ML-r2SCAN meta-GGA predicts that Y12Fe2NiPd3Au6 [#10] has an ε2 at 0.75 eV excluding the intraband (Drude) term of 41.7. ML-r2SCAN meta-GGA predicts that La5In4Ga [#123] has an ε2 at 0.75 eV excluding the intraband (Drude) term of 34.2. ML-r2SCAN meta-GGA gives Ca2YZn6 [#191] an ε2 at 0.75 eV excluding the intraband (Drude) term of 38.0. ML-r2SCAN+rVV10 gives Ca6Zn2Ag [#186] an ε2 at 0.75 eV excluding the intraband (Drude) term of 50.9. ML-r2SCAN meta-GGA predicts that Zr5CuZn4 [#123] has an ε2 at 0.75 eV excluding the intraband (Drude) term of 36.5. ML-r2SCAN meta-GGA gives La2Cu2Ag [C2/c] an ε2 at 0.75 eV excluding the intraband (Drude) term of 62. ML-r2SCAN meta-GGA gives HfNi2Sn10 [Cmcm] an ε2 at 0.75 eV excluding the intraband (Drude) term of 85. ML-r2SCAN meta-GGA gives GaSi3Mo4 [#62] an ε2 at 0.75 eV excluding the intraband (Drude) term of 44.3. ML-r2SCAN meta-GGA gives Mg2Pd3Sc3 [#47] an ε2 at 0.75 eV excluding the intraband (Drude) term of 47.2. ML-r2SCAN meta-GGA gives InNb3Mo2 [P4/mmm] an ε2 at 0.75 eV excluding the intraband (Drude) term of 54. ML-r2SCAN meta-GGA gives HfZrAl3Mo [#65] an ε2 at 0.75 eV excluding the intraband (Drude) term of 42.2. ML-r2SCAN meta-GGA gives Ti4Pd2Ir5 [P2/m] an ε2 at 0.75 eV excluding the intraband (Drude) term of 44.8.